Crystal  Theory  Remark  Interfacial work of separation [J m-2]
R-3m B13C2(01-12) on F-43m ZnTe(110)  ML-r2SCAN+rVV10  this method failed a lab check  1.44
Nb3Si2(100) [P4/mbm] with a CoAl(110) [Pm-3m] overlayer  ML-r2SCAN+rVV10  this method failed a lab check  3.56
Pnma Ir3Si4(100) on F-43m BP(110)  ML-r2SCAN+rVV10  this method failed a lab check  2.53
SrF2(110) [P42/mnm] with a Na(110) [Im-3m] overlayer  ML-r2SCAN+rVV10  this method failed a lab check  0.39
P63/mmc Ti2GaN(0001) on Fm-3m Cu(111), fit 2  ML-r2SCAN+rVV10  this method failed a lab check  4.44
AgInSe2(101) [I-42d] with a Bi2O3(010) [P21/c] overlayer, coincidence cell 2  ML-r2SCAN+rVV10  this method failed a lab check  0.51
CaPtF6(01-12) [R-3] with a CaSe(100) [Fm-3m] overlayer  ML-r2SCAN+rVV10  this method failed a lab check  0.71
BaF2(111) [Fm-3m] with a BeS(110) [F-43m] overlayer  ML-r2SCAN+rVV10  this method failed a lab check  0.80
P42/nmc ZrO2(001) on F-43m GaP(110)  ML-r2SCAN+rVV10  this method failed a lab check  0.85
P-62m Pt2Ge(10-10) on Fm-3m TiC(100)  ML-r2SCAN+rVV10  this method failed a lab check  2.72
P21/c ZrO2(110) on Pna21 MgSiN2(100)  ML-r2SCAN+rVV10  this method failed a lab check  2.23
Bi2Te3(0001) [R-3m] with a MnPt(101) [P4/mmm] overlayer  ML-r2SCAN+rVV10  this method failed a lab check  1.06
Ta3N5(110) [Cmcm] with a BaMg2Sb2(0001) [P-3m1] overlayer  ML-r2SCAN+rVV10  this method failed a lab check  1.05
Ga2O3(100) [C2/m] with a CrB(010) [Cmcm] overlayer  ML-r2SCAN+rVV10  this method failed a lab check  2.16
P6/mmm VB2(10-12) on I4/mmm WSi2(001), fit 2  ML-r2SCAN+rVV10  this method failed a lab check  4.28
P6/mmm LaGa2(0001) on P63/mmc K3Bi(0001)  ML-r2SCAN+rVV10  this method failed a lab check  0.91